Properties predicted by machine learning for materials that may not exist (not simulated directly):

ML-HSE06 with spin–orbit coupling run on InAs0.8125Sb0.1875/Hg0.125Cd0.875S0.4375Se0.5625 on InP(110) (remark: this method failed a lab check) finished: electron barrier from the first layer into the second = -0.04 eV
ML-HSE06 with spin–orbit coupling run on interface of GaAsSb (Sb fraction 0.875) with In0.875Ga0.125As0.8125Sb0.1875, pseudomorphic on AlP(001) (remark: this method failed a lab check) finished: electron barrier from the first layer into the second = -0.58 eV
ML-HSE06 with spin–orbit coupling run on In0.1875Al0.5Ga0.3125As0.4375Sb0.5625/In0.6875Ga0.3125As0.5625Sb0.4375 on GaSb(001) (remark: this method failed a lab check) finished: electron barrier from the first layer into the second = -0.69 eV
ML-HSE06 with spin–orbit coupling run on CdS0.375Te0.625/CdS0.1875Se0.0625Te0.75 on CdTe(001) (remark: this method failed a lab check) finished: electron barrier from the first layer into the second = 0.06 eV
ML-HSE06 with spin–orbit coupling run on interface of GaPSb (Sb fraction 0.5) with InAlAs (In fraction 0.625), pseudomorphic on InP(001) (remark: this method failed a lab check) finished: electron barrier from the first layer into the second = -0.37 eV
ML-HSE06 with spin–orbit coupling run on Si0.875Ge0.0625Sn0.0625/Si0.46875Ge0.53125 on Si0.375Ge0.625(001) (remark: this method failed a lab check) finished: electron barrier from the first layer into the second = 0.29 eV
ML-HSE06 with spin–orbit coupling run on interface of AlAsSb (Sb fraction 0.6875) with CdSSe (Se fraction 0.875), pseudomorphic on GaAs(110) (remark: this method failed a lab check) finished: electron barrier from the first layer into the second = -0.54 eV
ML-HSE06 with spin–orbit coupling run on interface of InAs with InGaSb (In fraction 0.3125), pseudomorphic on GaSb(001) (remark: this method failed a lab check) finished: electron barrier from the first layer into the second = 0.78 eV
ML-HSE06 with spin–orbit coupling run on Si0.03125Ge0.96875/Si0.3125Ge0.6875 on Si0.09375Ge0.90625(110) (remark: this method failed a lab check) finished: electron barrier from the first layer into the second = -0.03 eV
ML-HSE06 with spin–orbit coupling run on interface of GaAs0.125P0.625Sb0.25 with GaAs, pseudomorphic on InP(001) (remark: this method failed a lab check) finished: electron barrier from the first layer into the second = -0.30 eV
ML-HSE06 with spin–orbit coupling run on interface of InGaSb (In fraction 0.4375) with In0.25Ga0.75As0.5Sb0.5, pseudomorphic on AlSb(001) (remark: this method failed a lab check) finished: electron barrier from the first layer into the second = -0.39 eV
ML-HSE06 with spin–orbit coupling run on Hg0.0625Cd0.9375S0.3125Se0.5Te0.1875/Zn0.8125Mg0.1875Te on InP(110) (remark: this method failed a lab check) finished: electron barrier from the first layer into the second = 1.35 eV
ML-HSE06 with spin–orbit coupling run on In0.8125Ga0.1875P/In0.6875Al0.3125As0.375P0.625 on GaSb(001) (remark: this method failed a lab check) finished: electron barrier from the first layer into the second = 0.21 eV
ML-HSE06 with spin–orbit coupling run on GaAs0.3125Sb0.6875/Al0.875Ga0.125As0.75Sb0.25 on In0.625Al0.375As(001) (remark: this method failed a lab check) finished: electron barrier from the first layer into the second = 0.18 eV
ML-HSE06 with spin–orbit coupling run on interface of InGaSb (In fraction 0.0625) with In0.4375Al0.3125Ga0.25As, pseudomorphic on InP(001) (remark: this method failed a lab check) finished: electron barrier from the first layer into the second = -0.50 eV
ML-HSE06 with spin–orbit coupling run on interface of AlSb with In0.375Al0.625As0.5Sb0.5, pseudomorphic on GaAs0.4375Sb0.5625(001) (remark: this method failed a lab check) finished: electron barrier from the first layer into the second = 0.02 eV